Surrogate-model predictions

compound; functional; ideal work of separation (W_sep) [J/m2]
rhombohedral boron subarsenide (10-11)/monoclinic zirconium trisulfide (001); surrogate r2SCAN+rVV10; 1.4
monoclinic tantalum diarsenide (10-1)/trigonal Ti₃O (0001); surrogate r2SCAN+rVV10; 3.3
tetragonal ditungsten boride (101)/tetragonal FeNi (001); surrogate r2SCAN+rVV10; 5.1
P63/mmc Zr(0001) on Cmcm ZrSi2(010); surrogate r2SCAN+rVV10; 4.5